Formula & Symmetry & Case & Method & Remark & Result \\
\hline
K2CdGeSe4 & I-42m & - & ML-HSE06 & - & predicted band gap 2.66 eV \\
amorphous Ge0.27Te0.11Se0.62 & - & - & an ML model of a learned potential & - & ρ_mass 4.12 g/cm³ \\
SeO2Cl2(311) surface & Fdd2 & - & ML-r2SCAN+rVV10 & - & surface formation energy 0.15 J m-2 \\
junction between LaAlxGa1−xO3 (x = 0.25) and KSbO3, (001) orientation, at the in-plane lattice constant of LSAT & - & - & an ML model of a dielectric-dependent hybrid with spin–orbit coupling & this method failed a lab check & band offset CBM(second layer) − CBM(first layer) -4.04 eV \\
Sr2ScNbO6 & C2/m & - & ML-r2SCAN+U and HSE06 & - & static dielectric constant 40.2 \\
PdCu on GaAs(001) & - & - & ML-r2SCAN with HSE06 band edges & this method failed a lab check & electron injection barrier 0.68 eV \\
AgMnSeF2 & P4/mmm & - & ML-HSE06 & - & predicted band gap 0.00 eV \\
Tl2YInCl6 & R3 & - & ML-r2SCAN+rVV10 & - & m_h* 2.40 m₀ \\
Mo3Os on SiGe(001) & - & - & ML-r2SCAN with HSE06 band edges & this method failed a lab check & electron injection barrier 0.69 eV \\
Ag32SbO16N15S8 & P1 & - & ML-r2SCAN & without LO-TO splitting & highest phonon wavenumber at q = 0 (without LO–TO splitting) 1258 cm-1 \\
TiAl-terminated antiperovskite-type Ti3AlC (111) with a Co (0001) overlayer & - & - & ML-r2SCAN+rVV10 & this method failed a lab check & work of separation (WoS) 4.93 J m-2 \\
crystalline MgNb on amorphous Al2O3 & - & - & ML-r2SCAN & a learned potential made the glass; this method failed a lab check & metal gate effective work function 3.52 eV \\
SrLi3SnHSe5 & I-42m & - & ML-r2SCAN+rVV10 & - & bulk elastic modulus 32.0 GPa \\
single-layer BiOI contacted by Zn (0001) & - & - & ML-r2SCAN+rVV10 with HSE06 band edges & this method failed a lab check & electron injection barrier -0.33 eV \\
Sr2Si & Pnma & Hf on the Sr site & ML-HSE06 & further charges may be stable & E(0/+1) - E_VBM 0.76 eV \\
GaF3 (01-12) [R-3c] grown on RbN3 (112) [I4/mcm] & - & - & ML-r2SCAN+rVV10 with HSE06 band edges & - & band offset VBM(film) − VBM(substrate) -4.81 eV \\
Sr6Sm6Ga3Si2Te2(10-11) surface & P3 & - & ML-r2SCAN & - & surface formation energy 0.74 J m-2 \\
amorphous Al0.52Te0.48O1.74 & - & - & ML-r2SCAN+rVV10 & a learned potential made the glass & mass density ρ_m 4.50 g/cm³ \\
a-Y0.6Si0.4O1.7/GaP & - & - & ML-r2SCAN with hybrid band edges & a learned potential made the glass; this method failed a lab check & electron barrier height 1.98 eV \\
ScIn3S6 & P-31c & In vacancy & ML-r2SCAN+rVV10 with HSE06 band edges & further charges may be stable & E(-1/0) - E_VBM 0.96 eV \\
amorphous Ge0.34Te0.43S0.23 & - & - & ML-r2SCAN with HSE06's shift & a learned potential made the glass; this method failed a lab check & predicted Tauc band gap 0.70 eV \\
rhombohedral oxyfluoride-type YOF (0001) with a Fe (110) overlayer & - & - & ML-r2SCAN+rVV10 with HSE06 band edges & - & electron injection barrier 2.73 eV \\
MgB2O4 & Pbcn & neutral O vacancy, O-rich conditions & ML-r2SCAN & - & defect formation enthalpy ΔH_f 6.24 eV \\
BiInTe3 & Ama2 & - & ML-r2SCAN and r2SCAN+rVV10 & - & static dielectric constant 23.6 \\